# Learned estimates of DFT results for possibly hypothetical materials (not first-principles results)

1. NiLiZn6 (space group P4/mmm, No. 123): ML-r²SCAN d ln M/d ln V 3.00
2. Rb2Ga6VCl18 (space group C2/c, No. 15): ML-r2SCAN+U d ln M/d ln V -0.03
3. CaZr6Mn6Si6Ge8C3 (space group P1): ML-r²SCAN d ln M/d ln V 1.81
4. Y4CoRu (space group P4/mmm): ML-r²SCAN d ln M/d ln V 1.03
5. Ir(SeO4)2 (space group C2/m): ML-r2SCAN+rVV10 d ln M/d ln V 0.07
6. TaFeMnNi (space group Pmmm, No. 47): ML-r²SCAN d ln M/d ln V 1.53
7. Ir3CuBe4 (space group Im-3m, No. 229): ML-r²SCAN d ln M/d ln V 3.08
8. FeAuAl6 (space group P4/mmm): ML-r²SCAN d ln M/d ln V 3.63
9. Mn2V2SbRhO12 (space group P-31c, No. 163): ML-r2SCAN+U d ln M/d ln V 0.49
10. VPd9In2 (space group P4/mmm, No. 123): ML-r²SCAN d ln M/d ln V 2.64
11. Al14H14NiN2O8 (space group P-1): ML-r2SCAN+rVV10 d ln M/d ln V 0.19
12. CaCu2TeO6 (space group R3, No. 146): ML-r2SCAN+U d ln M/d ln V 0.11